Task: estimate the ML-DFT (r2SCAN) result for a (211)-oriented surface of Y3Tb (space group No. 139).
Answer: specific surface energy 1.05 J/m2

Task: estimate the ML-DFT (r2SCAN) result for the (100) surface of Y4CoGa (space group C2/c).
Answer: specific surface energy 1.00 J/m2

Q: What does ML-DFT (r2SCAN) give for a (10-14)-oriented surface of LaCoIr2Ga4 (space group No. 166)?
A: The specific surface energy is 1.30 J/m2.

Q: What does ML-DFT (r2SCAN) give for a (100)-oriented surface of LiAlSi2As4 (space group No. 121)?
A: The specific surface energy is 0.71 J/m2.